Surrogate-model predictions for known or invented materials (not calculations):

CuZnGaSe3(012) surface in #4; ML-DFT (r2SCAN); IP: 5.3 eV